Properties predicted by machine learning for known or invented materials (not simulated directly):

When melt-quenched amorphous 80SiO₂·15GeO₂·5HfO₂ is calculated with ML-r²SCAN (remark: a learned potential made the glass), the static relative permittivity is 4.37.

When orthorhombic TiSi(001) with a hexagonal CdSe(11-20) overlayer is calculated with ML-r2SCAN+rVV10 (remark: this method failed a lab check), the work of separation W_sep is 1.14 J m-2.

When melt-quenched amorphous Ge₁₈As₃₂Se₈S₄₂ is calculated with ML-r2SCAN+D3 (remark: a learned potential made the glass), the predicted bandgap energy with band tails omitted is 1.86 eV.

When melt-quenched amorphous Bi₆₉Ge₁₉S₁₂ is calculated with ML-r2SCAN+rVV10 (remark: a learned potential made the glass), the gravimetric density is 7.04 g/cm³.

When LaNdH₂O₄ [No. 156] is calculated with ML-r²SCAN (remark: without LO-TO splitting), the maximum zone-center phonon frequency (no LO-TO splitting) is 3158 cm⁻¹.

When Y₄GaSbS₉ [No. 41] is calculated with ML-r2SCAN+rVV10, the m_e* is 2.56 mₑ.

We ran an ML model of a dielectric-dependent hybrid + SOC on the PbZr₀.₇₅Sn₀.₂₅O₃–LaIn₀.₂₅Lu₀.₇₅O₃ heterointerface, pseudomorphic on Ba₀.₅Pb₀.₅HfO₃(001) (remark: this method failed a lab check) and found that its barrier height for holes going from PbZr₀.₇₅Sn₀.₂₅O₃ to LaIn₀.₂₅Lu₀.₇₅O₃ is 0.29 eV.

We ran ML-PBEsol on RbNa₃Hg [No. 11] and found that its elastic shear modulus is 3.60 GPa.